Q: What does ML-r²SCAN give for a dilute Mn solute in Ga (I4/mmm)?
A: The solution energy relative to the elemental solute is -0.1 eV.

Task: estimate the ML-r2SCAN+rVV10 result for Fm-3m TiN(100) on Pbam PbZrO3(100), fit 3 (remark: this method failed a lab check).
Answer: work of separation W_sep 0.8 J m⁻²

Task: estimate the ML-r²SCAN result for amorphous germanium-arsenic-selenium (17 at.% Ge, 14 at.% As and 69 at.% Se) (remark: a learned potential made the glass).
Answer: static relative permittivity 9

Task: estimate the ML-r²SCAN result for ReBi on amorphous ZrO2 (remark: a learned potential made the glass).
Answer: unrelaxed interfacial separation energy per unit area 0.2 J m⁻²

Task: estimate the ML-r²SCAN result for La3YO4F4 (R-3, #148) (remark: without LO-TO splitting).
Answer: top zone-centre optical mode 522 cm-1

Task: estimate the ML-r²SCAN result for CeW4Si4 (P4_2/n, #86).
Answer: bulk modulus K 195 GPa

Q: What does ML-HSE06 + SOC give for AlAs0.3125Sb0.6875/Al0.25Ga0.75Sb on GaAs(001) (remark: this method failed a lab check)?
A: The conduction band lineup (Al0.25Ga0.75Sb measured from AlAs0.3125Sb0.6875) is 0.2 eV.

Task: estimate the ML-r2SCAN+rVV10 result for Pb2AcGa11O20 (Cm).
Answer: effective mass of electrons 1.0 m₀

Task: estimate the ML-r²SCAN result for the amorphous HfO2/CrTi interface (remark: a learned potential made the glass).
Answer: unrelaxed interfacial separation energy per unit area 3.8 J m⁻²

Q: What does ML-r²SCAN give for Ag3GaSnO5 (Pccn, #56)?
A: The static dielectric constant ε_0 is 11.

Q: What does ML-r2SCAN+rVV10 give for AgIn2AsSe2 (I-4m2, #119)?
A: The effective mass of electrons is 0.05 m₀.

Q: What does ML-HSE06 + SOC give for Ge/Al0.6875Ga0.3125As on GaAs(001) (remark: this method failed a lab check)?
A: The valence band lineup (Ge measured from Al0.6875Ga0.3125As) is 1.0 eV.

Task: estimate the ML-GW (G₀W₀@r2SCAN) result for SrGe2O5 (C2/c, #15).
Answer: predicted VBM–CBM gap 5.2 eV

Task: estimate the ML-r²SCAN result for CdGaPtO6 (P-3, #147).
Answer: predicted VBM–CBM gap 0.0 eV

Task: estimate the ML-r2SCAN+U result for the (100) surface of SrLa2Ti3MnNbO12 (C2/c) (from the bulk band edges).
Answer: ionisation energy 3.1 eV

Q: What does ML-r2SCAN+rVV10 give for Tl2Cd8HgTe12 (I-42d, #122)?
A: The effective mass of a hole (m*_h) is 0.6 m₀.

Q: What does ML-r2SCAN+rVV10 give for Au (001) on a Sc-terminated ScB2 (0001) (aluminium diboride structure) substrate (remark: this method failed a lab check)?
A: The work of separation W_sep is 4.1 J m⁻².

Q: What does ML-r2SCAN+rVV10 give for a-Ga31.7Hf6.9O61.4 (remark: a learned potential made the glass)?
A: The E_form is -2.4 eV per atom.

Task: estimate the ML-HSE06 result for Hf4H24Tl2BeN4 (P-1, #2).
Answer: predicted VBM–CBM gap 2.8 eV

Q: What does ML-HSE06 give for a vacancy on the P sublattice in Rb4PbP2Se8 (Ibam, #72) (remark: further charges may be stable)?
A: The charge-state transition level (+1/0) referenced to the VBM is 1.3 eV.

Task: estimate the ML-r²SCAN result for the amorphous SiO2/YTi interface (remark: a learned potential made the glass; this method failed a lab check).
Answer: effective gate work function φ_m,eff 3.1 eV

Task: estimate the ML-r2SCAN+U result for NiUO4 (Imma) (remark: without LO-TO splitting).
Answer: top zone-centre optical mode 741 cm-1

Q: What does ML-r²SCAN give for the amorphous HfO2/crystalline W3MoC4 interface, with 4.5 O/nm² at the interface (remark: a learned potential made the glass; this method failed a lab check)?
A: The effective gate work function φ_m,eff is 5.2 eV.

Q: What does ML-r²SCAN give for Ge and Zr on each other's sites in Y5ZrGe8 (Cmcm) (charge: 0)?
A: The antisite pair formation energy (nearby sites) is 2.4 eV.